Machine-learning estimates, not calculations

compound, system, theory, result
m-ZrO2, first-neighbour pair formed by the Ga_Zr substitutional defect and a single Co interstitial, estimated HSE06, equilibrium binding energy at mid-gap 1.1 eV
polar orthorhombic HfO2, complex of W replacing a Hf atom and a Zr atom occupying a Hf site, ML-predicted HSE06, binding energy of the pair in charge state 0 0 eV